A fitted model's guesses for possibly hypothetical materials

melt-quenched amorphous 88.3ZrO2-11.7Ta2O5 (mol%)
functional: ML-r2SCAN+rVV10
remark: a learned potential made the glass
density: 6.16 g/cm³

non-crystalline Ge28Sb31Te21Se20
functional: ML-r2SCAN+rVV10
remark: a learned potential made the glass
density: 5.50 g/cm³

melt-quenched amorphous 81TiO2-11.3Al2O3-7.7B2O3 (mol%)
functional: ML-r2SCAN+rVV10
remark: a learned potential made the glass
density: 3.57 g/cm³

non-crystalline (Al2O3)0.6(CaO)0.256(GeO2)0.144
functional: ML-r2SCAN+rVV10
remark: a learned potential made the glass
density: 3.24 g/cm³

non-crystalline (ZrO2)0.564(HfO2)0.331(Y2O3)0.105
functional: ML-r2SCAN+rVV10
remark: a learned potential made the glass
density: 6.67 g/cm³

amorphous Co68P25Mg7
functional: ML-r2SCAN meta-GGA
remark: a learned potential made the glass
density: 7.24 g/cm³

non-crystalline (ZnO)0.648(SiO2)0.198(Ta2O5)0.099(TeO2)0.055
functional: ML-r2SCAN+rVV10
remark: a learned potential made the glass
density: 5.64 g/cm³

non-crystalline In19Ge7Sb11Te63
functional: ML-r2SCAN+rVV10
remark: a learned potential made the glass
density: 5.75 g/cm³

non-crystalline (SnO2)0.503(MgO)0.262(SrO)0.188(In2O3)0.047
functional: ML-r2SCAN+rVV10
remark: a learned potential made the glass
density: 5.56 g/cm³

amorphous Co56B34Fe10
functional: ML-r2SCAN meta-GGA
remark: a learned potential made the glass
density: 7.81 g/cm³

amorphous Si78P16Fe6 oxide
functional: ML-r2SCAN+rVV10
remark: a learned potential made the glass
density: 2.37 g/cm³

non-crystalline Si0.95Mg0.05O0.6N0.9
functional: ML-r2SCAN+rVV10
remark: a learned potential made the glass
density: 2.83 g/cm³

non-crystalline Ge21As13Te66
functional: ML-r2SCAN+rVV10
remark: a learned potential made the glass
density: 5.35 g/cm³

non-crystalline In7Sb18Se75
functional: ML-r2SCAN+rVV10
remark: a learned potential made the glass
density: 4.95 g/cm³

amorphous Si62Al29Nb9 oxide
functional: ML-r2SCAN+rVV10
remark: a learned potential made the glass
density: 2.58 g/cm³

non-crystalline (MgO)0.53(SiO2)0.47
functional: ML-r2SCAN+rVV10
remark: a learned potential made the glass
density: 2.78 g/cm³